Task: estimate the ML-r²SCAN+rVV10 result for the (110) surface of Ag2 Ga2 O3 Se1 [C2].
Answer: surface energy σ 0.82 J/m^2

Q: What does an ML model of the study of a defect (r²SCAN, against HSE06's band edges, with one trapped carrier's self-interaction removed) give for a Ca atom occupying an Al lattice site (Ca_Al) in Al11 P11 Sb1 Tl1 [P4̄3m] (remark: further charges may be stable)?
A: The defect formation energy (DFE) with E_F at the center of the band gap, under defect-favoring growth conditions is 2.47 eV.

Q: What does an ML model of the study of adsorption in HSE06+D4 (starting from r²SCAN's structures) give for the (110) surface of As2 Fe3 Pt3 [I2₁3]?
A: The HSE06-D4 E_ad of S is -1.49 eV.

Q: What does ML-HSE06+SOC give for In0.125Al0.5625Ga0.3125N/Mg0.125Zn0.875O on Mg0.3125Zn0.6875O(0001) (remark: this method failed a lab check)?
A: The valence-band edge of In₀.₁₂₅Al₀.₅₆₂₅Ga₀.₃₁₂₅N above that of Mg₀.₁₂₅Zn₀.₈₇₅O is -0.19 eV.